Zr11Ti2Te14 (space group Immm) by ML-r²SCAN+rVV10 -> plasma frequency 2.28 eV
CaCuSn6 (space group P4/mmm) by ML-DFT (r2SCAN) -> plasma frequency 5.25 eV
HfPd2Pt6 (space group P-31m) by ML-r²SCAN, from the Fermi surface -> mean plasma frequency 4.41 eV
Cu3Ni16As3 (space group P-3m1) by ML-DFT (r2SCAN) -> plasma frequency 3.04 eV
Ba2Al12NiAg16 (space group Cm) by ML-DFT (r2SCAN) -> plasma frequency 3.84 eV
Sc2CuGa3 (space group P63mc) by ML-DFT (r2SCAN) -> plasma frequency 2.73 eV
Ti2SnN (space group P63/mmc) by ML-DFT (r2SCAN) -> plasma frequency 5.07 eV
La2YSn2 (space group P4/mbm) by ML-DFT (r2SCAN) -> plasma frequency 1.99 eV
La4Au2In5 (space group P2/m) by ML-DFT (r2SCAN) -> plasma frequency 3.36 eV
Sc2RuGa3 (space group P63/mmc) by ML-DFT (r2SCAN) -> plasma frequency 2.61 eV
GaSn2Te3Au2 (space group I-42d) by ML-r²SCAN+rVV10 -> plasma frequency 2.74 eV
Zr8ZnInCuPdRh (space group P1) by ML-DFT (r2SCAN) -> plasma frequency 2.21 eV
Ca3Ga2Fe (space group P4/mmm) by ML-DFT (r2SCAN) -> plasma frequency 4.77 eV
Y2CaPt2 (space group P4/mbm) by ML-DFT (r2SCAN) -> plasma frequency 3.19 eV
RhIrPt (space group P-3m1) by ML-DFT (r2SCAN) -> plasma frequency 7.93 eV
Gd3Pd6Al2 (space group Im-3m) by ML-DFT (r2SCAN) -> plasma frequency 2.62 eV
Ti22H12Br4FeN2S16 (space group P1) by ML-r²SCAN+rVV10 -> plasma frequency 0.89 eV
LiSc2Pt2 (space group Immm) by ML-DFT (r2SCAN) -> plasma frequency 4.18 eV
MnRuPtAl (space group F-43m) by ML-DFT (r2SCAN) -> plasma frequency 3.56 eV
NiRh2Ir8 (space group C2/m) by ML-DFT (r2SCAN) -> plasma frequency 4.94 eV
Sc2Ti2SiS (space group P-31m) by ML-PBEsol, from the Fermi surface -> mean plasma frequency 2.37 eV
La15YSc5Ga3Ge2Pt (space group Amm2) by ML-DFT (r2SCAN) -> plasma frequency 1.66 eV
ScMn4Si2 (space group P42/mnm) by ML-DFT (r2SCAN) -> plasma frequency 2.03 eV
Sr2CaCu2MoO9 (space group Pmm2) by ML-DFT (r2SCAN) -> plasma frequency 1.71 eV
BaAu2Ga (space group R-3m) by ML-DFT (r2SCAN) -> plasma frequency 5.39 eV
EuAgTiO4 (space group Pbcm) by ML-DFT (r2SCAN) -> plasma frequency 0.40 eV
YMgIr2 (space group Amm2) by ML-DFT (r2SCAN) -> plasma frequency 3.96 eV
Sc4Sb2AsS (space group P2/m) by ML-r²SCAN+rVV10 -> plasma frequency 3.61 eV
VRu4Ga3 (space group I4/mmm) by ML-DFT (r2SCAN) -> plasma frequency 4.46 eV
Na12LiTl16Hg14 (space group P2/m) by ML-r²SCAN+rVV10, from the Fermi surface -> mean plasma frequency 3.33 eV
Sn3Mn2Au6 (space group Pnma) by ML-DFT (r2SCAN) -> plasma frequency 3.80 eV
CuAg2Zn3 (space group P-3m1) by ML-r²SCAN, from the Fermi surface -> mean plasma frequency 8.90 eV